{"compound": "KTa0.5Sb0.5O3/Ba0.5Pb0.5ZrO3 heterostructure grown on SrSnO3(001)", "method": "an ML model of a dielectric-dependent hybrid with spin–orbit coupling", "remark": "this method failed a lab check", "Ev(first layer) - Ev(second layer) [eV]": -1.0}
{"compound": "β-(Al0.375Ga0.625)2O3/β-Al0.25In0.25Ga1.5O3 heterostructure grown on β-In0.5Ga1.5O3(001)", "method": "an ML model of a dielectric-dependent hybrid with spin–orbit coupling", "remark": "this method failed a lab check", "Ev(first layer) - Ev(second layer) [eV]": 0.0}
{"compound": "Sr0.5Pb0.5Sn0.75Ti0.25O3/PbTiO3 heterostructure grown on KNbO3(001)", "method": "an ML model of a dielectric-dependent hybrid with spin–orbit coupling", "remark": "this method failed a lab check", "Ev(first layer) - Ev(second layer) [eV]": -0.4}
{"compound": "SrSnO3/Y0.5Bi0.5Al0.25Sc0.75O3 heterostructure grown on PrScO3(001)", "method": "an ML model of a dielectric-dependent hybrid with spin–orbit coupling", "remark": "this method failed a lab check", "Ev(first layer) - Ev(second layer) [eV]": -1.6}
{"compound": "β-Al0.5In0.25Ga1.25O3/β-AlIn0.5Ga0.5O3 heterostructure grown on β-Al0.5In0.5GaO3(001)", "method": "an ML model of a dielectric-dependent hybrid with spin–orbit coupling", "remark": "this method failed a lab check", "Ev(first layer) - Ev(second layer) [eV]": 0.1}
{"compound": "β-Al0.25In0.25Ga1.5O3/β-(Al0.75Ga0.25)2O3 heterostructure grown on β-Al0.5In0.25Ga1.25O3(001)", "method": "an ML model of a dielectric-dependent hybrid with spin–orbit coupling", "remark": "this method failed a lab check", "Ev(first layer) - Ev(second layer) [eV]": 0.3}
{"compound": "PbSn0.5Ti0.5O3/YScO3 heterostructure grown on KNbO3(001)", "method": "an ML model of a dielectric-dependent hybrid with spin–orbit coupling", "remark": "this method failed a lab check", "Ev(first layer) - Ev(second layer) [eV]": 0.8}
{"compound": "Sr0.5Pb0.5Sn0.5Ti0.5O3/PbTiO3 on Ba0.5Ca0.5TiO3(001)", "method": "an ML model of a dielectric-dependent hybrid with spin–orbit coupling", "remark": "this method failed a lab check", "Ev(first layer) - Ev(second layer) [eV]": -0.4}
{"compound": "KNbO3/LaAl0.5Sc0.5O3 heterostructure grown on Sr0.5Pb0.5Hf0.5Sn0.5O3(001)", "method": "an ML model of a dielectric-dependent hybrid with spin–orbit coupling", "remark": "this method failed a lab check", "Ev(first layer) - Ev(second layer) [eV]": 0.3}
{"compound": "KTa0.25Nb0.75O3/NaNbO3 on BaSnO3(001)", "method": "an ML model of a dielectric-dependent hybrid with spin–orbit coupling", "remark": "this method failed a lab check", "Ev(first layer) - Ev(second layer) [eV]": 0.0}
{"compound": "SrZrO3/BaSnO3 heterostructure grown on BaTiO3(001)", "method": "an ML model of a dielectric-dependent hybrid with spin–orbit coupling", "remark": "this method failed a lab check", "Ev(first layer) - Ev(second layer) [eV]": 0.2}
{"compound": "Sr0.5Ca0.5HfO3/BiScO3 on KTaO3(001)", "method": "an ML model of a dielectric-dependent hybrid with spin–orbit coupling", "remark": "this method failed a lab check", "Ev(first layer) - Ev(second layer) [eV]": -1.4}